ML estimates for known or invented materials (not calculations).

1. monoclinic Pb4Sn2SbAsO13 (C2): ML-r²SCAN predicted minimum direct band gap 1.6 eV
2. cubic TlSbO3 (Pm-3m): ML-PBEsol predicted minimum direct band gap 1.2 eV
3. U3Al4Ir2O18 (P-31m): ML-r²SCAN predicted minimum direct band gap 0.6 eV
4. orthorhombic Sc2ZrO5 (Pnma): ML-HSEsol predicted minimum direct band gap 4.5 eV
5. triclinic H12C8SN8O5F8 (P-1): ML-HSE06 predicted minimum direct band gap 4.9 eV
6. triclinic Ti3Tl12V2Hg3O18 (P-1): ML-HSE06 predicted minimum direct band gap 1.8 eV
7. PuUIn4Cu2Cl15 (Aea2): ML-r²SCAN+U+rVV10 predicted minimum direct band gap 0.5 eV
8. orthorhombic V4Te9S2Br20O10 (Pmc21): ML-HSE06 predicted minimum direct band gap 2.0 eV